# Properties predicted by machine learning for real and hypothetical materials

When the Cd0.3125Mg0.6875S0.8125Se0.1875–GaAs1−xPx (x = 0.9375) heterointerface, coherently strained to (110)-oriented GaAs is calculated with ML-HSE06 with spin–orbit coupling (remark: this method failed a lab check), the CBO (GaAs0.0625P0.9375 relative to Cd0.3125Mg0.6875S0.8125Se0.1875) is 0.05 eV.
We ran an ML model of a dielectric-dependent hybrid with spin–orbit coupling on the KTaxNb1−xO3 (x = 0.25)–LaxY1−xScO3 (x = 0.5) heterointerface, coherently strained to (001)-oriented LaScO3 (remark: this method failed a lab check) and found that its VBO (KTa0.25Nb0.75O3 relative to La0.5Y0.5ScO3) is 0.26 eV.
We ran ML-r2SCAN with HSE06's shift on amorphous Zr–Ta–Te–O (12 at.% Zr, 11 at.% Ta, 8.5 at.% Te and 68.5 at.% O) (remark: a learned potential made the glass; this method failed a lab check) and found that its estimated Tauc gap energy ET is 4.25 eV.
When the (110) surface of barium bismuth oxide (Ba7Bi8O24) in I-4 is calculated with ML-r2SCAN, the surface energy σ is 0.66 J m-2.